Surrogate-model predictions

Formula & Functional & Remark & Work of separation W$_{sep}$ [J m⁻²] \\
\hline
cubic Nb$_3$Pt(110)/tetragonal Ti$_5$Te$_4$(100) junction & estimated r2SCAN+rVV10 & - & 2.1 \\
cubic HfN(100)/cubic TmIn$_3$(100) junction & estimated r2SCAN+rVV10 & - & 2.28 \\
hexagonal CdSe(11$\bar{2}$0)/cubic BeSe(100) junction & estimated r2SCAN+rVV10 & - & 0.92 \\
I4/mmm Ba3In2O6(001) on R-3c NdAlO3(11-20) & estimated r2SCAN+rVV10 & - & 0.97 \\
orthorhombic Ru$_5$Si$_3$(110)/orthorhombic YScO$_3$(100) junction & estimated r2SCAN+rVV10 & this method failed a lab check: work of separation & 1.64 \\
orthorhombic SrSn(010)/cubic Cr(100) junction & estimated r2SCAN+rVV10 & - & 1.28 \\
cubic YbHg(110)/orthorhombic NiSi(111) junction & estimated r2SCAN+rVV10 & - & 2.59 \\
hexagonal Cd(0001)/hexagonal NiAs(10$\bar{1}$1) junction & estimated r2SCAN+rVV10 & - & 1.67 \\